| Crystal | Symmetry | Method | Hole effective mass m_h* [m_e] |
|---|---|---|---|
| Be₂Co₃O₈ | P6₃mc | ML-r²SCAN+U | 5.3 |